Machine-learning estimates, not calculations

SiGe in F-43m, interstitial P diffusion, ordered zinc-blende, charge 0; estimated r2SCAN; migration enthalpy: 0.66 eV
wurtzite ZnO in P63mc, B on Zn's site next to interstitial Zn; ML-estimated HSE06; neutral complex dissociation energy: 0.89 eV
monoclinic HfO2, nearest-neighbor pair of a vacancy on the Hf site and Be in place of one Hf atom; surrogate HSE06 (remark: shallow levels aren't counted); transition level below conduction band (0/-1): 4.09 eV
cubic CdTe, Ga_Cd-Sn_Cd pair; estimated HSE06; charge-neutral pair binding energy: 0.17 eV